Approximate values: calculated results with some random noise added.

Our approximate HSE06 with spin–orbit coupling estimate of the conduction-band offset (CdS0.5625Se0.4375 minus Zn0.375Cd0.625Se) for the ZnCdSe (37.5% Zn)/CdSSe (43.75% Se) heterojunction, coherently strained to (001)-oriented InP is -0.09 eV.
If approximate r²SCAN is used for diffusion of the Mg_Al-V_Al complex in Al (Fm-3m, cubic, fcc), the resulting diffusion activation energy is about 1.56 eV.
Next is a Σ11(113) grain boundary in Cu with its roomy atom taken out and S for its tight atom, in a 2-fold cell, where approximate r2SCAN (Ansatz, relaxing) puts the GB segregation energy E_seg per defect at about -0.65 eV.
The approximate HSE06 binding energy E_b ((H_i-H_i)^-2 formed from H_i^-1 + H_i^-1, positive if bound) for interstitial H next to interstitial H in Si2N2O (Cmc21) (remark: the host may rearrange around H_i–H_i(-2)) is 0.1 eV.
Approximate HSE06 predicts the E(impurity at interface) − E(impurity in bulk Si) for O_i at the Si0.5Ge0.5/Si(111) heterointerface (1.95×10¹⁴ cm⁻²) (remark: the alloy is an ordered stand-in) to be -0.29 eV.
The approximate r²SCAN result for the activation barrier for 3D migration (upper bound) of O_i migration in TiSi2 (Fddd, orthorhombic, C54) is about 0.3 eV.
